Q: What does ML-r2SCAN give for a (100)-oriented intermetallic Mg3Al surface [Cmcm]?
A: The work function is 3.78 eV.

Q: What does ML-r2SCAN give for a (010)-oriented Sr3Pr3Zn2Cu6Ni2Ge8 surface [P1]?
A: The work function is 3.63 eV.

Q: What does ML-r2SCAN give for the (100) surface of Zr2IrPd [Amm2]?
A: The work function is 3.89 eV.

Task: estimate the ML-r2SCAN result for a (211)-oriented intermetallic Pd4CdTa2 surface [P4_2/mnm].
Answer: work function 4.47 eV

Task: estimate the ML-r2SCAN result for a (103)-oriented intermetallic Be2PtRh3Au6 surface [I4/mmm].
Answer: work function 5.02 eV

Q: What does ML-r2SCAN give for a (132)-oriented intermetallic Y4Al10In21 surface [C2/m]?
A: The work function is 4.04 eV.

Task: estimate the ML-r2SCAN result for the (10-11) surface of Ni8Hf [R-3].
Answer: work function 4.41 eV

Task: estimate the ML-r2SCAN result for the (111) surface of TiZn2Pd [P4/mmm].
Answer: work function 4.41 eV

Task: estimate the ML-r2SCAN result for the (001) facet of lithium magnesium iridium oxide (Li2MgIrO4) [P2/m].
Answer: work function 2.59 eV

Q: What does ML-r2SCAN give for a (111)-oriented S9ZnSb2 surface [P4/mmm]?
A: The work function is 5.11 eV.

Q: What does ML-r2SCAN give for a (10-12)-oriented intermetallic ScMgGa surface [P6_3/mmc]?
A: The work function is 3.81 eV.

Task: estimate the ML-r2SCAN result for the (310) surface of Nb4RhGa [I422].
Answer: work function 4.15 eV